1. BaMnSc2S5 (space group Cmcm): ML-DFT (r2SCAN) average electron effective mass 0.79 mₑ
2. Zn3B7O13F (space group R3c): ML-DFT (r2SCAN) average electron effective mass 0.64 mₑ
3. TlSnBrF2 (space group P21/m): ML-r2SCAN+rVV10 average electron effective mass 0.60 mₑ
4. Mo9H16N2O6 (space group Cc): ML-r2SCAN+rVV10 average electron effective mass 6.1 mₑ
5. CsNiAs3O9 (space group R3): ML-r2SCAN+U average electron effective mass 0.46 mₑ
6. LaI2F (space group C2/m): ML-r2SCAN+rVV10 average electron effective mass 2.8 mₑ
7. C11H15N5O6 (space group P21): ML-DFT (r2SCAN) average electron effective mass 12.3 mₑ
8. SrCa2Pd3F18 (space group P2/m): ML-r2SCAN+U average electron effective mass 6.0 mₑ
9. SiSb2Te4Se15 (space group P-1): ML-r2SCAN+rVV10 average electron effective mass 0.62 mₑ
10. C4PbRu4O11 (space group P-1): ML-DFT (r2SCAN) average electron effective mass 5.3 mₑ
11. LuYGaSbO7 (space group C2/c): ML-DFT (r2SCAN) average electron effective mass 0.42 mₑ
12. K3NaIn2Br6 (space group C2/m): ML-r2SCAN+rVV10 average electron effective mass 0.59 mₑ